Machine-learning estimates, not calculations

Formula & Functional & Remark & Work of separation [J/m²] \\
\hline
YGe(111) on top of TiSi$_{2}$(001) [Cmcm] & ML-predicted r2SCAN+rVV10 & - & 2 \\
ErMg(100) on top of PtTe(0001) & ML-predicted r2SCAN+rVV10 & - & 2.68 \\
Pm-3m TiIr3(110) on Fm-3m CaF2(110) & ML-predicted r2SCAN+rVV10 & this method failed a lab check: work of separation & 1.22 \\
Cu(110) on top of WSi$_{2}$(101) & ML-predicted r2SCAN+rVV10 & - & 3.21 \\
MnPt(101) on top of YPt$_{2}$(111) & ML-predicted r2SCAN+rVV10 & - & 3.51 \\
MoP$_{2}$(111) on top of LaCd(100) & ML-predicted r2SCAN+rVV10 & - & 2.7 \\
ThGe(100) on top of Te(10$\bar{1}$0) & ML-predicted r2SCAN+rVV10 & this method failed a lab check: work of separation & 1.12 \\
Ta(111) on top of tetragonal BaTiO$_{3}$(110) & ML-predicted r2SCAN+rVV10 & this method failed a lab check: work of separation & 2.32 \\
Nb$_{3}$Ge(110) on top of CaZn$_{2}$P$_{2}$(0001) & ML-predicted r2SCAN+rVV10 & this method failed a lab check: work of separation & 3.16 \\
TiTe$_{2}$(0001) on top of tetragonal MoO$_{2}$(101) & ML-predicted r2SCAN+rVV10 & - & 0.69 \\
Pd(001) on Ta3N5(011) (pseudobrookite structure) & ML-predicted r2SCAN+rVV10 & this method failed its lab check & 2.1 \\
ZnTiO$_{3}$(0001) on top of K$_{2}$O(111) & ML-predicted r2SCAN+rVV10 & - & 0.58 \\
AlGaAs$_{2}$(112) [zincblende (110)] on top of cubic La$_{2}$O$_{3}$(110) & ML-predicted r2SCAN+rVV10 & - & 1.61 \\
P-6m2 NbN(10-12) on Fm-3m Ag(100) & ML-predicted r2SCAN+rVV10 & - & 2.76 \\
TiN(001) on RhSi(001) (FeSi structure) & ML-predicted r2SCAN+rVV10 & this method has passed no lab check, and failed one on pairs that react & 1.78 \\
Sn(101) on top of Hf(0001) & ML-predicted r2SCAN+rVV10 & - & 2.98 \\
Pm-3m TmTl(111) on P6/mmm TaB2(10-11) & ML-predicted r2SCAN+rVV10 & - & 2.35 \\
MnAl(001) on top of ScAlN$_{2}$(100) [wurtzite (11-20)] & ML-predicted r2SCAN+rVV10 & this method failed a lab check: work of separation & 2.37 \\
SiTe$_{2}$(01$\bar{1}$1) on top of Ni$_{2}$In$_{3}$(01$\bar{1}$1) & ML-predicted r2SCAN+rVV10 & - & 1.07 \\
Ti$_{3}$AlC$_{2}$(0001) on top of HfIr$_{3}$(111) & ML-predicted r2SCAN+rVV10 & - & 5.22 \\
P3121 IrGe4(10-10) on I41/a AgTcO4(101) & ML-predicted r2SCAN+rVV10 & this method failed a lab check: work of separation & 0.95 \\
Fm-3m ThGe(100) on R-3c Ga2O3(10-11) & ML-predicted r2SCAN+rVV10 & this method failed a lab check: work of separation & 2.44 \\
LaRh$_{2}$(111) on top of ZrB$_{2}$(10$\bar{1}$1) & ML-predicted r2SCAN+rVV10 & - & 3.09 \\
Ce(111)/MgGa$_{2}$O$_{4}$(001) stack & ML-predicted r2SCAN+rVV10 & this method failed a lab check: a work of adhesion's change between two substrates & 1.56 \\